RhIr$_3$Ga$_4$Sr$_4$ (Pm, No. 6)
functional: ML-DFT-r2SCAN
bulk modulus B: 64 GPa

Pca21 PtGeSe(010) on Pca21 HfO2(110)
functional: ML-r2SCAN+rVV10 with HSE06 band edges
valence band offset of the film with respect to the substrate: 1.7 eV

NiSbAsO$_4$ (Pmc2$_1$, No. 26)
functional: ML-r2SCAN+U
electron effective mass: 1.2 m₀

chalcopyrite AgInTe$_2$ (110) with an orthorhombic BaPd (010) overlayer
functional: ML-r2SCAN+rVV10
remark: this method failed a lab check
work per unit area to separate the interface into two free surfaces: 1.1 J/m2